Machine-learning estimates, not calculations

Crystal & Functional & Remark & Work of separation [J/m^2] \\
\hline
NaLuS$_{2}$(0001)/Si(111) interface & ML-r²SCAN+rVV10 & - & 0.6 \\
Fe$_{2}$O$_{3}$(01$\bar{1}$2)/CdP$_{2}$(100) interface & ML-r²SCAN+rVV10 & - & 0.9 \\
HoTl(100)/GaP(110) interface & ML-r²SCAN+rVV10 & this method failed a lab check: work of separation & 2.3 \\
Hf(0001)/SrRuO$_{3}$(100) interface & ML-r²SCAN+rVV10 & - & 4.6 \\
Ir$_{2}$P(111)/ZrC(100) interface & ML-r²SCAN+rVV10 & - & 3.4 \\
Ti$_{9}$Se$_{2}$(010)/Cs$_{2}$P$_{3}$(001) interface & ML-r²SCAN+rVV10 & this method failed a lab check: work of separation & 0.4 \\
KMgF$_{3}$(110)/CaF$_{2}$(110) interface & ML-r²SCAN+rVV10 & - & 0.8 \\
F-43m YPtSb(110) on P4/nmm BiOBr(001) & ML-r²SCAN+rVV10 & - & 0.5 \\
KErTe$_{2}$(10$\bar{1}$4)/AlAs(110) interface & ML-r²SCAN+rVV10 & - & 0.5 \\
Ru$_{2}$Si(100)/TaN(10$\bar{1}$0) [P$\bar{6}$m2] interface & ML-r²SCAN+rVV10 & - & 3.1 \\
Im-3m Na(110) on Pm-3m BaSnO3(100) & ML-r²SCAN+rVV10 & this method failed a lab check: work of separation & 1.8 \\
cubic TaN(100)/hexagonal C(0001) interface & ML-r²SCAN+rVV10 & - & 0.5 \\
SrNbO$_{3}$(010)/ZnGa$_{2}$O$_{4}$(100) interface & ML-r²SCAN+rVV10 & this method failed a lab check: work of separation & 3.3 \\
BaAg$_{5}$(11$\bar{2}$1)/SrZnO$_{2}$(100) interface & ML-r²SCAN+rVV10 & this method failed a lab check: work of separation & 1.1 \\
Pm-3m YMg(100) on Fm-3m Pt(100) & ML-r²SCAN+rVV10 & - & 5 \\
ErSb(100)/Bi$_{2}$O$_{2}$Se(101) interface & ML-r²SCAN+rVV10 & this method failed a lab check: work of separation & 0.8 \\
Pd$_{4}$Se(001)/GeSb$_{2}$Te$_{4}$(0001) interface & ML-r²SCAN+rVV10 & this method failed a lab check: work of separation & 1.9 \\
P4/mmm TiAl(110) on R-3m RbLuO2(0001) & ML-r²SCAN+rVV10 & this method failed a lab check: work of separation & 0.4 \\
TiAl(101)–CuAl2-structured W$_{2}$B(101) interface & ML-r²SCAN+rVV10 & this method has passed no lab check, and failed one on pairs that react & 4.5 \\
YSb(100)/MnF$_{2}$(100) interface & ML-r²SCAN+rVV10 & this method failed a lab check: work of separation & 1 \\
WTe$_{2}$(001)/Mo$_{3}$B$_{2}$(110) interface & ML-r²SCAN+rVV10 & - & 1.6 \\
P-6m2 MoP(10-11) on Im-3m Ta(100) & ML-r²SCAN+rVV10 & - & 4.4 \\
Ag(001)–Si$_{3}$N$_{4}$(0001) (β-silicon nitride type) interface & ML-r²SCAN+rVV10 & this method failed its lab check & 1.1 \\
RuAl(110)–wolframite-structured MgWO$_{4}$(010) interface & ML-r²SCAN+rVV10 & this method failed a lab check: a work of adhesion's change between two substrates & 0.9 \\